Estimates, from a fitted model

# ML-estimated bandgap [eV]; ML-estimated melting temperature [K]; ML-estimated characteristic Debye temperature [kelvin]; ML-estimated formation enthalpy [eV/atom]
Cd$_{0.91}$Zn$_{0.09}$Te is 1.57, 1278, 164, -0.51
CrSeBr is 1.33, 1131, 213, -0.9
Li9Cu6C8O24F5 is 3.29, 996, 473, -1.8
monoclinic RbTiP$_{2}$S$_{7}$ (C2, No. 5) is 1.90, 908, 212, -0.9
ErScS$_{3}$ is 2.15, 1728, 316, -2.3
CsPbI2.74Br0.26 is 1.83, 776, 106, -1.1
Ba6ScP3S12 is 2.80, 1481, 235, -1.7
Cd$_{12}$Ge$_{17}$B$_{8}$O$_{11.6}$Br$_{46.4}$ is 3.20, 543, 137, -1.0
In$_{8}$S$_{8.8}$Te$_{6.2}$ is 1.41, 1040, 195, -0.51
IrBr$_{2.6}$I$_{0.4}$ is 1.72, 772, 134, -0.42
SbBiTe$_{2}$S$_{8}$ is 1.24, 726, 194, -0.14
H$_{3.2}$O$_{0.8}$WNCl$_{6}$ is 2.78, 341, 166, -0.79
Ag$_{3}$Na$_{0.7}$Li$_{0.3}$Ce$_{2}$O$_{6}$ is 2.34, 1379, 287, -2.1
Si$_{0.62}$Sn$_{0.38}$ is 0.82, 1044, 368, 0.05
Ga$_{2}$CuTe$_{2.8}$Se$_{1.2}$ is 1.02, 1061, 222, -0.45
Eu$_{5}$Sn$_{2}$As$_{1.5}$P$_{4.5}$ is 0.60, 1428, 235, -1.1
LiScTe2 (R-3m) is 1.20, 1492, 232, -1.4
Dy$_{2}$CoHO$_{5}$ is 2.31, 1771, 410, -2.7
V0.1Te0.9O2 is 2.58, 1012, 278, -1.3
In0.45Ga0.55P is 1.98, 1353, 364, -0.44
Pb$_{0.6}$Sn$_{0.4}$O$_{2}$ is 1.93, 1484, 375, -1.3
Zn0.78Cd2.22P2 is 0.86, 1101, 239, -0.25
KCdGeO$_{3}$F is 4.47, 1341, 310, -2.0
monoclinic H$_{6}$RhSn$_{6}$ClN$_{2}$O$_{2}$ (P2$_{1}$/c, No. 14) is 1.87, 728, 228, -0.53